Values estimated by a neural network for possibly hypothetical materials (not simulated directly).

We ran ML-r2SCAN+rVV10 with HSE06 band edges on Ba at the Rb position in Rb10Te4Se (space group I4/m) (remark: further charges may be stable) and found that its transition level above valence band (+1/0) is 2.5 eV.
When a H interstitial defect in TaRhSr4O8 (space group Cmmm) is calculated with ML-DFT-HSE06 (remark: further charges may be stable), the transition level above valence band (+1/0) is 2.5 eV.
When O vacancy in C9H7NO4Mn (space group C2/c) is calculated with ML-DD-RSH-CAM (remark: further charges may be stable), the transition level above valence band (+1/0) is 2.4 eV.
When Fe at the Zn position in SnGa6ZnSb5As3 (space group P2_1/c) is calculated with ML-r2SCAN with HSE06 band edges (remark: further charges may be stable), the transition level above valence band (+1/0) is 0.0 eV.
When Si on N's site in Sr7GeN6 (space group Pbcn) is calculated with ML-r2SCAN with HSE06 band edges (remark: further charges may be stable), the transition level above valence band (+1/0) is 1.1 eV.
We ran ML-r2SCAN with HSE06 band edges on S at the Pd position in SnPd3O8 (space group C2/m) (remark: further charges may be stable) and found that its transition level above valence band (+1/0) is 1.0 eV.
When La at the Ba position in Ga4BaO7 (space group Pmn2_1) is calculated with ML-DD-RSH-CAM (remark: further charges may be stable), the transition level above valence band (+1/0) is 6.1 eV.
When Sn on Se's site in Zr3Sn2Se8 (space group C2/m) is calculated with ML-r2SCAN+rVV10 with HSE06 band edges (remark: further charges may be stable), the transition level above valence band (+1/0) is 0.6 eV.
When Sn at the Zn position in ZnSrPF (space group P4/nmm) is calculated with ML-r2SCAN with HSE06 band edges (remark: further charges may be stable), the transition level above valence band (+1/0) is 1.1 eV.
We ran ML-DFT-HSE06 on Mg at the Na position in AgNa3O2 (space group Ibam) (remark: further charges may be stable) and found that its transition level above valence band (+1/0) is 2.1 eV.
When the Ag vacancy in PbCdAg2S4 (space group Pmn2_1) is calculated with ML-r2SCAN with HSE06 band edges (remark: further charges may be stable), the transition level above valence band (+1/0) is 0.2 eV.
When P at the C position in Sc2CF2 (space group P-3m1) is calculated with ML-r2SCAN+rVV10 with HSE06 band edges (remark: further charges may be stable), the transition level above valence band (+1/0) is 1.8 eV.
We ran ML-DD-RSH-CAM on the O vacancy in Nb2BaCs2O7 (space group C2/m) (remark: further charges may be stable) and found that its transition level above valence band (+1/0) is 4.6 eV.
When Cl at the O position in Zn3CaO4 (space group Cm) is calculated with ML-r2SCAN with HSE06 band edges (remark: further charges may be stable), the transition level above valence band (+1/0) is 2.9 eV.
We ran ML-r2SCAN+rVV10 with HSE06 band edges on F at the S position in zirconium trisulphide (space group P2_1/m) (remark: further charges may be stable) and found that its transition level above valence band (+1/0) is 1.9 eV.
When Nb at the Si position in Ba2Si7O16 (space group R-3) is calculated with ML-DFT-HSE06 (remark: further charges may be stable), the transition level above valence band (+1/0) is 3.9 eV.
When I on Se's site in CaHf3ZrSe3N2O3 (space group Cm) is calculated with ML-r2SCAN with HSE06 band edges (remark: further charges may be stable), the transition level above valence band (+1/0) is 2.4 eV.
When a native C interstitial in germanium carbide (space group P3m1) is calculated with ML-DFT-HSE06 (remark: further charges may be stable), the transition level above valence band (+1/0) is 1.2 eV.
When N on O's site in CaZnO2 (space group Pna21) is calculated with ML-DFT-HSE06 (remark: further charges may be stable), the transition level above valence band (+1/0) is 0.8 eV.
We ran ML-DFT-HSE06 on the F vacancy in VKO2F2 (space group P3m1) (remark: further charges may be stable) and found that its transition level above valence band (+1/0) is 2.3 eV.
When Tm at the Zn position in zinc orthosilicate-II is calculated with ML-DFT-HSE06 (remark: further charges may be stable; 4f levels left out), the transition level above valence band (+1/0) is 4.7 eV.
We ran ML-DFT-HSE06 on the Mo vacancy in MoMg3N4 (space group Pmn2_1) (remark: further charges may be stable) and found that its transition level above valence band (+1/0) is 2.8 eV.
We ran ML-r2SCAN+rVV10 with HSE06 band edges on As on Ge's site in GeO (space group R3m) (remark: further charges may be stable) and found that its transition level above valence band (+1/0) is 1.2 eV.
We ran ML-r2SCAN with HSE06 band edges on interstitial Mo in CaMoS4 (space group I41/a) (remark: further charges may be stable) and found that its transition level above valence band (+1/0) is 1.2 eV.
We ran ML-r2SCAN with HSE06 band edges on Gd at the Al position in aluminium oxide (space group R-3c) (remark: further charges may be stable; 4f levels left out) and found that its transition level above valence band (+1/0) is 1.1 eV.
We ran ML-DFT-HSE06 on vanadium at the Co position in Ga3CoN4 (space group P-43m) (remark: further charges may be stable) and found that its transition level above valence band (+1/0) is 1.7 eV.
When a H interstitial defect in AuOF (space group R-3) is calculated with ML-DD-RSH-CAM (remark: further charges may be stable), the transition level above valence band (+1/0) is 3.1 eV.
When P on Si's site in Ca3SiO (space group Imma) is calculated with ML-DFT-HSE06 (remark: further charges may be stable), the transition level above valence band (+1/0) is 0.6 eV.
When C at the N position in Mg3SrSiN4 (space group I4_1/a) is calculated with ML-DFT-HSE06 (remark: further charges may be stable), the transition level above valence band (+1/0) is 0.8 eV.
We ran ML-r2SCAN with HSE06 band edges on As on S's site in La2Ag2O2TeS (space group Pbca) (remark: further charges may be stable) and found that its transition level above valence band (+1/0) is 0.3 eV.
When C vacancy in CdC4N2F4Cl2 (space group C2/m) is calculated with ML-r2SCAN+rVV10 with HSE06 band edges (remark: further charges may be stable), the transition level above valence band (+1/0) is 0.9 eV.
When Cl on O's site in Li2CdAs4O12 (space group R-3) is calculated with ML-DFT-HSE06 (remark: further charges may be stable), the transition level above valence band (+1/0) is 4.2 eV.